Neural-network predictions for possibly hypothetical materials

[ML-r²SCAN] β-Ga2O3(001)–Re interface: interface energy = 2.40 J/m²